These calculated values have been blurred a little, so none is exact.

For reference, the approximate r2SCAN+rVV10 with HSE06 band edges valence band offset E_v(MgS) − E_v(BN) for cubic MgS(100) on hexagonal BN(0001) is 0.6 eV.
At the approximate r2SCAN level, the migration energy (E_m) for three-dimensional transport for Hᵢ migration in O₃Sc₂ (#206, bixbyite, +1 charge state) is 1.15 eV.
If approximate r2SCAN is used for Mnᵢ migration in O₄SiZr (#141, zircon-type, neutral, unpaired electrons: 3), the resulting 3D migration energy E_m (upper bound) is 3.17 eV.
In the case of the Pt₅Ga₃–SiGe(001) interface (remark: this method failed its lab check), the n-SBH from approximate r2SCAN with HSE06 band edges is 0.85 eV.
The entry for Cᵢ migration in HfO₂ (#14, monoclinic, +4 charge state) records the approximate r2SCAN upper limit of the migration energy within the (1 0 0) plane as about 1.38 eV.
